Estimated by a model fitted to DFT

Calculations on the Co2FeAl(111)/VN(100) interface with ML-estimated r2SCAN+rVV10 yield a work of separation of 3.55 J/m2. With ML-estimated r2SCAN+rVV10, we obtain for the LaSe(100)/hexagonal CdSe(10-10) interface (remark: this method failed a lab check: work of separation) a work of separation of 0.82 J/m2. With ML-estimated r2SCAN+rVV10, we obtain for the YIr2(110)/CoGa(110) interface a work of separation of 3.56 J/m2. Calculations on the Fe(111)/CoSn2(110) interface with ML-estimated r2SCAN+rVV10 yield a work of separation of 3.08 J/m2. Calculations on Pm-3n V3Si(100) on Fm-3m Pd(111) with ML-estimated r2SCAN+rVV10 yield a work of separation of 4.87 J/m2. With ML-estimated r2SCAN+rVV10, we obtain for the ScF3(100)/LaYO3(100) interface a work of separation of 1.62 J/m2. With ML-estimated r2SCAN+rVV10, we obtain for the Hf2Si(101)/AlB2-type YSi2(10-11) interface a work of separation of 2.86 J/m2. Calculations on the V(100)/MgPdF6(11-20) interface with ML-estimated r2SCAN+rVV10 (remark: this method failed a lab check: work of separation) yield a work of separation of 5.3 J/m2. With ML-estimated r2SCAN+rVV10, we obtain for the NiSi2(111)/Pt(100) interface a work of separation of 4.45 J/m2. Calculations on the SrPd2(100)/ScF3(110) interface with ML-estimated r2SCAN+rVV10 (remark: this method failed a lab check: work of separation) yield a work of separation of 0.67 J/m2. With ML-estimated r2SCAN+rVV10, we obtain for the PdHg(110)/PrMg2(110) interface a work of separation of 2.41 J/m2. Calculations on the MoC(10-10)/Zr3Al3C5(0001) interface with ML-estimated r2SCAN+rVV10 yield a work of separation of 3.81 J/m2. Calculations on the YGa2(11-20)/ZnTe(111)B interface with ML-estimated r2SCAN+rVV10 (remark: this method failed a lab check: work of separation) yield a work of separation of 1.12 J/m2. With ML-estimated r2SCAN+rVV10, we obtain for the MoB2(10-11)/KBiS2(11-20) interface (remark: this method failed a lab check: work of separation) a work of separation of 1.72 J/m2. With ML-estimated r2SCAN+rVV10, we obtain for the Sc3InN(110)/Na2PtO2(001) interface (remark: this method failed a lab check: work of separation) a work of separation of 1.9 J/m2. Calculations on the Ir(111)/TlAgTe(100) interface with ML-estimated r2SCAN+rVV10 (remark: this method failed a lab check: work of separation) yield a work of separation of 1.7 J/m2. Calculations on the MgAl2O4(110)/Cs2PtC2(10-10) interface with ML-estimated r2SCAN+rVV10 yield a work of separation of 0.52 J/m2. Calculations on the SrHfO3(001)/Zn3P2(100) interface with ML-estimated r2SCAN+rVV10 yield a work of separation of 1.19 J/m2. Calculations on Sr(001) in contact with LaAlO3(11−20) (rhombohedral perovskite type) with ML-estimated r2SCAN+rVV10 (remark: this method failed a lab check: a work of adhesion's change between two substrates) yield a work of separation of 0.92 J/m2. Calculations on I4/mmm TiGa3(101) on P-3m1 ZrS2(0001) with ML-estimated r2SCAN+rVV10 (remark: this method failed a lab check: work of separation) yield a work of separation of 0.81 J/m2. Calculations on the Ti6O(10-10)/ZnWO4(010) interface with ML-estimated r2SCAN+rVV10 (remark: this method failed a lab check: work of separation) yield a work of separation of 2.89 J/m2. With ML-estimated r2SCAN+rVV10, we obtain for the Rh2P(100)/ZnGa2Se4(100) interface (remark: this method failed a lab check: work of separation) a work of separation of 2.19 J/m2. With ML-estimated r2SCAN+rVV10, we obtain for the Mo(111)/AuZn(110) interface a work of separation of 3.46 J/m2. Calculations on the Pt2Si(101)/tetragonal MoO2(001) interface with ML-estimated r2SCAN+rVV10 yield a work of separation of 1.58 J/m2.